Properties predicted by machine learning for known or invented materials:

Within ML-r2SCAN+rVV10 with HSE06 band edges, the Cu$_{3}$Au(111)/ML MoS$_{2}$ contact (remark: this method failed a lab check) is found to have an electron Schottky barrier of 0.50 eV. An As$_{\mathrm{Se}}$ center in Ag$_{3}$PSe$_{4}$ (Pmn2$_{1}$) was studied in ML-r2SCAN with HSE06 band edges (remark: further charges may be stable), where its charge-state transition level (0/−1) referenced to the VBM equals 0.63 eV. Within ML-DD-RSH-CAM, O vacancy in BaY2O4 (C2/m) (remark: further charges may be stable) is found to have a charge-state transition level (+1/0) referenced to the VBM of 5.15 eV. Within ML-r2SCAN, the BAs(110)/VSi$_{2}$ interface is found to have an interface energy of 1.84 J m-2. B vacancy diffusion in CaLuO(BO$_{3}$) (Pnma) (ion charge: 1, path: the easiest) was studied in ML-r2SCAN on a learned potential's paths, where its activation energy for migration equals 1.64 eV. Within ML-r2SCAN+rVV10 with HSE06 band edges, the ZrSiS/ML SnSe contact (remark: this method failed a lab check) is found to have an electron Schottky barrier of 1.33 eV. Within ML-r2SCAN, GaMo$_{2}$O$_{7}$F (P2/c) is found to have a m$_{e}$* of 1.73 m₀. Within ML-r2SCAN, a V$_{\mathrm{Y}}^{0}$ center in Y$_{2}$MnGa$_{6}$ (Fm$\bar{3}$m) (Y-rich conditions) is found to have an E$_{f}$ of 3.21 eV.